compound  space group  theory  R(650 nm) [%]
YHfZr3Ti3Pd  P-62c  ML-DFT (r2SCAN)  61.1
Sc2Pt7P4  Pmn2_1  ML-DFT (r2SCAN)  49.7
La3Zn6Ga8Sn3Ir4  R3m  ML-DFT (r2SCAN)  54.4
Zr3Cu4Pt24Rh2  Pmmn  ML-DFT (r2SCAN)  67.3
Hf2ZrPd4Sb4  Pm  ML-DFT (r2SCAN)  49.9
ScMn2Ag5  P4bm  ML-DFT (r2SCAN)  56.4
Y3Ag5In6  Immm  ML-DFT (r2SCAN)  60.7
Ca8CuGa2  C2/m  ML-DFT (r2SCAN)  57.8